orthorhombic Bi6SiS5 in Pna2_1, No. 33 was studied in ML-r²SCAN+D4, where its magnetization M equals 0.000 μ_B/atom.
tetragonal Sc3Fe2CoAl2Te in P4/nmm, No. 129 was studied in ML-PBEsol, where its magnetization M equals 0.001 μ_B/atom.
Within ML-r²SCAN+rVV10, Sr2FeSe3 in Pnma is found to have a magnetization M of 0.000 μ_B/atom.
orthorhombic Tm3Al in Pnma, No. 62 was studied in ML-r2SCAN (remark: 4f moments left out), where its magnetization M equals 0.081 μ_B/atom.